Surrogate-model predictions

Within surrogate HSE06, Sc substituting for Ge complexed with a Ge monovacancy in rutile GeO2 in #136 (remark: shallow levels aren't counted) is found to have a trap level Et − Ev (+/0) of 0.53 eV.
Within ML-predicted HSE06, K at an interstitial site complexed with a native O interstitial in α-quartz SiO2 (remark: shallow levels aren't counted) is found to have a trap level Et − Ev (2+/+) of 0 eV.
As substituting for Si complexed with Zn substituting for C in 4H-SiC in #186 was studied in ML-predicted HSE06 (remark: shallow levels aren't counted), where its acceptor ionization energy (0/−) equals 1.32 eV.
Cu substituting for Zr complexed with Mo substituting for Zr in m-ZrO2 was studied in estimated HSE06 (remark: shallow levels aren't counted), where its trap level Et − Ev (2−/3−) equals 3.93 eV.
Mg substituting for Zr complexed with Si substituting for Hf in ordered Hf0.5Zr0.5O2 in #7 (ordered alloy phase) was studied in ML-HSE06 (remark: shallow levels aren't counted), where its trap level Et − Ev (2−/3−) equals 5.27 eV.
Within ML-predicted HSE06, Ga substituting for O complexed with S substituting for O in rutile TiO2 (remark: shallow levels aren't counted) is found to have a trap level Et − Ev (7+/5+) of 1.3 eV.
Substitutional Cl complexed with substitutional Si in C in #227 was studied in estimated HSE06 (remark: shallow levels aren't counted), where its trap level Et − Ev (+/0) equals 3.5 eV.
Within estimated HSE06, interstitial Co next to interstitial O in diamond cubic Si in Fd-3m (remark: shallow levels aren't counted) is found to have a trap level Et − Ev (+/0) of 1.11 eV.
Within estimated HSE06, Ag substituting for Al complexed with P substituting for Al in corundum (Al2O3) (remark: shallow levels aren't counted) is found to have a trap level Et − Ev (+/0) of 1.41 eV.
Li on Al's site next to interstitial N in wurtzite AlN in P63mc was studied in ML-HSE06 (remark: shallow levels aren't counted), where its trap level Et − Ev (2−/3−) equals 4.35 eV.
W on Hf's site next to interstitial Be in monoclinic HfO2 in P21/c was studied in estimated HSE06 (remark: shallow levels aren't counted), where its trap level Et − Ev (2+/+) equals 4.2 eV.
Within ML-estimated HSE06, a Zn monovacancy complexed with Fe at an interstitial site in InGaZnO4 in #10 (ordered alloy phase) (remark: shallow levels aren't counted) is found to have a trap level Et − Ev (2+/+) of 0.78 eV.
Within surrogate HSE06, As substituting for O complexed with Ti substituting for Si in HfSiO4 in #141 (remark: shallow levels aren't counted) is found to have an acceptor ionization energy (0/−) of 3.14 eV.
Within ML-estimated HSE06, F on Ca's site next to Sb on Ca's site in CaF2 in Fm-3m (remark: shallow levels aren't counted) is found to have a trap level Et − Ev (3−/4−) of 7.08 eV.
Within estimated HSE06, antisite O on the Zn sublattice complexed with Li at an interstitial site in zincite (ZnO) (remark: shallow levels aren't counted) is found to have a trap level Et − Ev (2+/+) of 0.61 eV.
P substituting for N complexed with Cr at an interstitial site in wurtzite GaN was studied in ML-HSE06 (remark: shallow levels aren't counted), where its trap level Et − Ev (2+/+) equals 1.75 eV.
Cl on N's site next to W on Si's site in Si2N2O in Cmc21 was studied in surrogate HSE06 (remark: shallow levels aren't counted), where its trap level Et − Ev (+/0) equals 3.57 eV.
Within estimated HSE06, Ti substituting for B complexed with F at an interstitial site in hexagonal BN (remark: shallow levels aren't counted) is found to have an acceptor ionization energy (0/−) of 4.02 eV.
Within ML-HSE06, W substituting for Ce complexed with W substituting for Ce in ceria (CeO2) in #225 (remark: shallow levels aren't counted) is found to have a trap level Et − Ev (+/0) of 3.03 eV.
Sn substituting for Si complexed with K at an interstitial site in β-Si3N4 in #176 was studied in estimated HSE06 (remark: shallow levels aren't counted), where its trap level Et − Ev (+/−) equals 3.44 eV.
Within surrogate HSE06, C on In's site next to K on In's site in CuAu-I ordered InGaAs2 in P-4m2 (an ordered alloy) (remark: shallow levels aren't counted) is found to have a trap level Et − Ev (+/0) of 0.05 eV.
Antisite As on the B sublattice complexed with Cu substituting for B in cubic BAs in #216 was studied in surrogate HSE06 (remark: shallow levels aren't counted), where its trap level Et − Ev (+/0) equals 0.44 eV.
Ag substituting for In complexed with Te substituting for O in bixbyite In2O3 in #206 was studied in estimated HSE06 (remark: shallow levels aren't counted), where its trap level Et − Ev (4+/2+) equals 0.99 eV.
Si on S's site next to interstitial Ni in zinc-blende ZnS in F-43m was studied in ML-HSE06 (remark: shallow levels aren't counted), where its trap level Et − Ev (−/2−) equals 2.44 eV.